Machine-learning estimates, not calculations

compound; method; remark; result
rhombohedral Al₂O₃(0001) deposited on Na₃Sb(0001); ML-r²SCAN+rVV10; -; interface separation energy 1.4 J/m2
TiNiSn(100) deposited on BaCu₂O₂(001); ML-r²SCAN+rVV10; -; interface separation energy 2.1 J/m2
Al(111) deposited on V₃B₂(100); ML-r²SCAN+rVV10; -; interface separation energy 3.8 J/m2
Im-3m V(100) on P42/mnm MoO2(100); ML-r²SCAN+rVV10; -; interface separation energy 3.6 J/m2
NiAs(101̄0) deposited on Ta₅Ge₃(110); ML-r²SCAN+rVV10; -; interface separation energy 3.2 J/m2
Pm-3m VRh3(100) on R-3m NaInS2(10-14); ML-r²SCAN+rVV10; this method failed a lab check: work of separation; interface separation energy 2.2 J/m2
BaNbO₃(110) deposited on IrGe₄(101̄1); ML-r²SCAN+rVV10; -; interface separation energy 1.2 J/m2
YB₄(001) deposited on BaTiF₆(011̄2); ML-r²SCAN+rVV10; this method failed a lab check: work of separation; interface separation energy 1.4 J/m2
MgO(100) deposited on NaI(100); ML-r²SCAN+rVV10; -; interface separation energy 0.3 J/m2
Mo(110) coating on IrO₂(100) (rutile type); ML-r²SCAN+rVV10; this method has passed no lab check, and failed one on pairs that react; work of interfacial separation per unit area 4.6 J/m2
Fm-3m Ir2P(111) on I41md TaP(001); ML-r²SCAN+rVV10; -; interface separation energy 5.1 J/m2
Ti₆Ge₅(010) deposited on K₂Se(110); ML-r²SCAN+rVV10; this method failed a lab check: work of separation; interface separation energy 1 J/m2
Pb(100) deposited on CsAu(110); ML-r²SCAN+rVV10; this method failed a lab check: work of separation; interface separation energy 0.7 J/m2
TiAlN₂(001) [rock salt (100)] deposited on LiZnN(110); ML-r²SCAN+rVV10; this method failed a lab check: work of separation; interface separation energy 1.9 J/m2
C2/m TiO(20-1) on Pnnm CaCl2(100); ML-r²SCAN+rVV10; this method failed a lab check: work of separation; interface separation energy 0.8 J/m2
YPt₃(110) deposited on SrNbO₃(100); ML-r²SCAN+rVV10; -; interface separation energy 3.9 J/m2
Ag₂BaS₂(101̄1) deposited on Na₃P(0001); ML-r²SCAN+rVV10; -; interface separation energy 0.8 J/m2
Pt₂Te₃(0001) deposited on ZrGeO₄(001); ML-r²SCAN+rVV10; this method failed a lab check: work of separation; interface separation energy 0.4 J/m2
Mg(0001) deposited on Rb₃AuO(100); ML-r²SCAN+rVV10; this method failed a lab check: work of separation; interface separation energy 0.6 J/m2
ScAl₃(110) deposited on tetragonal YSi₂(001); ML-r²SCAN+rVV10; -; interface separation energy 2.5 J/m2
Rh(111) deposited on Li₂AgSb(110); ML-r²SCAN+rVV10; this method failed a lab check: work of separation; interface separation energy 2.6 J/m2
AgBr(110) deposited on NaErS₂(101̄4); ML-r²SCAN+rVV10; -; interface separation energy 0.7 J/m2
P63/mmc Mg(10-11) on P63/mmc Dy(0001); ML-r²SCAN+rVV10; -; interface separation energy 1.8 J/m2
MgAg(100) deposited on Sn(110); ML-r²SCAN+rVV10; -; interface separation energy 1.5 J/m2
TiTe₂(0001) deposited on AgGaTe₂(101); ML-r²SCAN+rVV10; this method failed a lab check: work of separation; interface separation energy 0.2 J/m2
TiAl(110) deposited on Pb₂ZrTiO₆(100) [perovskite (110)]; ML-r²SCAN+rVV10; this method failed a lab check: work of separation; interface separation energy 2.5 J/m2
Pm-3m Po(100) on Pm-3m TiIr3(100); ML-r²SCAN+rVV10; -; interface separation energy 2.6 J/m2
Fm-3m TiC(100) on Pn-3m Cu2O(110); ML-r²SCAN+rVV10; this method failed a lab check: work of separation; interface separation energy 1.8 J/m2
Sn(100) deposited on TiTc(110); ML-r²SCAN+rVV10; -; interface separation energy 3.2 J/m2
NbIr(110) deposited on Pd₂₀Te₇(011̄2); ML-r²SCAN+rVV10; -; interface separation energy 3.7 J/m2
P21/m Nb2Se3(10-1) on P6/mmm YGa2(0001); ML-r²SCAN+rVV10; -; interface separation energy 2 J/m2
Fd-3m YNi2(100) on Im-3m Li(110); ML-r²SCAN+rVV10; -; interface separation energy 1.8 J/m2